Estimates for ideal, clean interfaces

formula, method, remark, W_sep [J m⁻²]
TiSi2(111) [Fddd]/KrF2(101) [I4/mmm], estimated r²SCAN+rVV10, this method failed a lab check: work of separation, 3.69
Mo(110) [Im-3m]/Os(0001) [P63/mmc], estimated r²SCAN+rVV10, -, 6.02
Ru(0001) [P63/mmc]/La2SiO5(010) [P21/c], estimated r²SCAN+rVV10, this method failed a lab check: work of separation, 1.03
Nb(100) [Im-3m]/Cu2ZnSiTe4(110) [I-42m], estimated r²SCAN+rVV10, this method failed a lab check: work of separation, 2.86
Hf3Ge2(100) [P4/mbm]/LiRhO2(0001) [R-3m], estimated r²SCAN+rVV10, this method failed a lab check: work of separation, 2.58
PtSn(10-10) [P63/mmc]/Gd3BiO3(100) [C2/m], estimated r²SCAN+rVV10, this method failed a lab check: work of separation, 1.18
Fm-3m BaTe(100) on Immm K2PtS2(001), estimated r²SCAN+rVV10, -, 0.3
TaSi2(10-10) [P6422]/MgAu(110) [Pm-3m], estimated r²SCAN+rVV10, -, 2.2